A fitted model's guesses for real and hypothetical materials (not calculations):

* amorphous Te-La-Zn (23 at.% La and 17 at.% Zn, balance Te): ML-r2SCAN with HSE06's shift (remark: a learned potential made the glass; this method failed a lab check) predicted Tauc bandgap E_g 1.57 eV
* Cr3 Ge1 V3 Y1 (space group Ia-3, #206): ML-r2SCAN, quasi-harmonic to first order r²SCAN orientation-averaged coefficient of linear thermal expansion at 300 K 11.5 10⁻⁶/K
* Sb1 Sc1 Si1 (110) (space group F-43m, #216): ML-DFT (r2SCAN) WF 4.15 eV
* Ag2 Ba1 O2 (space group I41/amd, #141), K-on-Ba substitution (K_Ba): ML-hybrid DFT (HSE06) (remark: further charges may be stable) trap level E_t − E_v (0/−) 0.03 eV